Approximate values from a learned model for possibly hypothetical materials (not calculations)

- Lu3Bi(BO3)4 [R3, rhombohedral]: ML-r²SCAN+U (remark: without LO-TO splitting) highest phonon wavenumber at q = 0 (without LO–TO splitting) 1326 cm⁻¹
- YTiSbO6 [P312, trigonal]: ML-r2SCAN meta-GGA (remark: without LO-TO splitting) highest phonon wavenumber at q = 0 (without LO–TO splitting) 703 cm⁻¹
- CsMgSc2Br9 [P21/c, monoclinic]: ML-r²SCAN+rVV10 (remark: without LO-TO splitting) highest phonon wavenumber at q = 0 (without LO–TO splitting) 318 cm⁻¹
- Co4Bi2O9 [P-3c1, trigonal]: ML-r²SCAN+U (remark: without LO-TO splitting) highest phonon wavenumber at q = 0 (without LO–TO splitting) 672 cm⁻¹
- copper(II) pyrovanadate (Cu2V2O7) [Fdd2, orthorhombic]: ML-r2SCAN meta-GGA (remark: without LO-TO splitting) highest phonon wavenumber at q = 0 (without LO–TO splitting) 974 cm⁻¹
- Zn5O9 [P1, triclinic]: ML-r²SCAN+U (remark: without LO-TO splitting) highest phonon wavenumber at q = 0 (without LO–TO splitting) 1020 cm⁻¹
- Dy2Mn3FeO9 [P1, triclinic]: ML-r²SCAN+U (remark: without LO-TO splitting) highest phonon wavenumber at q = 0 (without LO–TO splitting) 632 cm⁻¹
- LiTlPbO4 [Imma]: ML-r²SCANh (remark: without LO-TO splitting) highest phonon wavenumber at q = 0 (without LO–TO splitting) 582 cm⁻¹